Estimates, from a fitted model

The ML-estimated band gap characteristic of PbSe0.92O0.08 is 0.30 eV.
Subject: Ho0.1Lu0.9VO4 ML-estimated bandgap
Hi, the value is 3.76 eV.
Rh6Al32S21 (P31m) — ML-estimated fundamental band gap: 1.04 eV
Short answer: ML-estimated hardness of RhCo2MnAl4 is 5.7 GPa.
The ML-estimated band gap of Cs2YI5 is of order 3.92 eV.
Quick answer: TlMnS2 has a room-temperature ML-estimated room-temperature thermal conductivity of 0.93 W/(m K).
The room-temperature ML-estimated static dielectric constant ε(0) in NbPb2S2ClO8 is 13.3.
Just to confirm, the room-temperature ML-estimated thermal conductivity of SrNi is 7.2 W/(m K).